Machine-learning estimates for materials that may not exist (not first-principles results)

VPtGe (Pnma, #62) | ML-DFT-r2SCAN | largest principal plasma frequency 1.02 eV
Ti₂Pd₂Cu₂RhAl (P4̄m2, #115) | ML-DFT-r2SCAN | largest principal plasma frequency 3.79 eV
Sr₃Pt₃Ga₈ (C2/m, #12) | ML-DFT-r2SCAN | largest principal plasma frequency 4.50 eV
Ir₃GaAu₄ (C2/m, #12) | ML-DFT-r2SCAN | largest principal plasma frequency 5.14 eV
Ti₂Rh₉Sn (P4/mmm, #123) | ML-DFT-r2SCAN | largest principal plasma frequency 4.82 eV
ScNbSi₂ (Pmc2₁, #26) | ML-DFT-r2SCAN | largest principal plasma frequency 2.70 eV
Ca₄Hf₂N (I4₁/amd, #141) | ML-DFT-r2SCAN | largest principal plasma frequency 2.33 eV
V4Ru2Au3 (C2/m) | ML-DFT-r2SCAN | largest principal plasma frequency 3.03 eV
Hf₄N₂O (C2/m, #12) | ML-DFT-r2SCAN | largest principal plasma frequency 4.28 eV
Ba₂La₄Zn₃In (P4̄m2, #115) | ML-DFT-r2SCAN | largest principal plasma frequency 2.66 eV
Tb₂Tl (Pmmn, #59) | ML-DFT-r2SCAN | largest principal plasma frequency 2.17 eV
Sc3V5 (Imm2) | ML-DFT-r2SCAN | largest principal plasma frequency 2.22 eV
Ca₂MgZn₂Si₃W (P4/mbm, #127) | ML-DFT-r2SCAN | largest principal plasma frequency 3.32 eV
Zr₂Mn₃AgSb₂F₄ (P4/mmm, #123) | ML-DFT-r2SCAN | largest principal plasma frequency 3.09 eV
Sc13Au2 (Imma) | ML-DFT-r2SCAN | largest principal plasma frequency 1.63 eV
La6Zn14Co3Ru (I4mm) | ML-DFT-r2SCAN | largest principal plasma frequency 2.20 eV
CrPtP (P-62m) | ML-DFT-r2SCAN | largest principal plasma frequency 2.34 eV
Zr3C (Immm) | ML-DFT-r2SCAN | largest principal plasma frequency 4.35 eV
Ba₇Rh₄Pd (Cm, #8) | ML-DFT-r2SCAN | largest principal plasma frequency 2.28 eV
Ba₄ZnCu₃ (Pmm2, #25) | ML-DFT-r2SCAN | largest principal plasma frequency 3.46 eV
ZrNb2 (P63/mmc) | ML-DFT-r2SCAN | largest principal plasma frequency 3.74 eV
Zr2VSe4 (C2/m) | ML-DFT-r2SCAN | largest principal plasma frequency 2.56 eV
CaYTiIr₂ (I4mm, #107) | ML-DFT-r2SCAN | largest principal plasma frequency 3.61 eV
Ba27Sc8VPd3Pt9 (P4/mmm) | ML-DFT-r2SCAN | largest principal plasma frequency 1.44 eV